- Y$_6$Mo$_5$Cu (Fmm2): ML-DFT-r2SCAN formation energy 0.12 eV/atom
- Ca3Y3TiPt3 (P63mc), Ca and Y on each other's sites, charge: 0: ML-DFT-r2SCAN energy to exchange two nearby atoms 0.09 eV
- P3121 BaZnO2(10-10) on Pn-3m Cu2O(110): ML-r2SCAN+rVV10 with HSE06 band edges valence offset (film less substrate) -1.36 eV
- 1L PdSe$_2$/In(001): ML-r2SCAN+rVV10 with HSE06 band edges (remark: this method failed a lab check) electron barrier 0.65 eV
- Sr$_2$GaGeN (P2$_1$/m), Ce$_\text{Sr}$: ML-r2SCAN+rVV10 with HSE06 band edges (remark: further charges may be stable) transition level above valence band (0/-1) 0.59 eV
- TlLi$_2$Se$_2$ (I4/mmm): ML-DFT-PBEsol bulk modulus 29.7 GPa
- Si$_{1-x}$Ge$_x$ (x = 0.90625)/In$_{0.1875}$Ga$_{0.8125}$As$_{0.375}$Sb$_{0.625}$ interface, pseudomorphic on GaAs(110): ML-HSE06+SOC (remark: this method failed a lab check) hole barrier from the first layer into the second -0.35 eV
- Zr$_2$Ga$_2$SiW (Cmcm): ML-DFT-HSE06 estimated band gap 0.00 eV
- Fddd Sc2Te3(001) on Pm-3m SrZrO3(110): ML-r2SCAN+rVV10 with HSE06 band edges valence offset (film less substrate) 3.36 eV
- Sr$_2$Ge$_3$O$_8$ (C2/m): ML-DFT-r2SCAN estimated band gap 3.56 eV
- AlSnO(SbO$_3$) (Pnma): ML-DFT-r2SCAN (remark: without LO-TO splitting) highest zone-center phonon frequency 791 cm-1
- Sc(0001) deposited on TiSi(210): ML-r2SCAN+rVV10 (remark: this method failed a lab check) work of separation 3.06 J/m²
- ordered MgBe$_2$Te$_{1.5}$Se$_{1.5}$ (P1): ML-evGW0 estimated band gap 4.13 eV
- Mg$_4$Hg$_3$In (Pmmm), (0 1 0) surface plane: ML-DFT-r2SCAN surface energy 0.61 J/m2
- a-Sb$_{0.22}$Te$_{0.68}$S$_{0.1}$: ML-DFT-r2SCAN (remark: a learned potential made the glass) static dielectric constant 40.6
- I4/mmm Pt2Si(101) on R-3m B6As(10-11): ML-r2SCAN+rVV10 (remark: this method failed a lab check) work of separation 2.69 J/m²
- Co2ZnB2 (Cmmm): ML-DFT-r2SCAN plasma frequency 3.48 eV
- I4/mcm CoSn2(101) on Fm-3m Ca(100): ML-r2SCAN+rVV10 (remark: this method failed a lab check) work of separation 1.77 J/m²
- trigonal Tm$_2$O$_2$S(01$\bar{1}$1)/cubic CdF$_2$(111): ML-r2SCAN+rVV10 with HSE06 band edges (remark: 4f levels left out) valence offset (film less substrate) 3.54 eV
- YCu$_2$PuO$_2$S$_2$ (P4mm), V$_\text{O}$ (q = 0), in the oxygen-rich limit: ML-DFT-r2SCAN formation energy 6.17 eV
- Zr$_2$SiAsTe$_2$ (P$\bar{4}$m2): ML-r2SCAN+rVV10 formation energy -0.97 eV/atom
- anti-bixbyite magnesium phosphide, Ge$_\text{P}$: ML-DFT-HSE06 (remark: further charges may be stable) transition level above valence band (+1/0) 0.53 eV
- La5Ga3Ge3O18 (C2/m), (11-1) surface: ML-DFT-r2SCAN ionization energy 6.16 eV
- RbInI$_2$ (R$\bar{3}$m), (0001) surface plane, from the bulk band edges: ML-DFT-HSE06 ionization energy 4.99 eV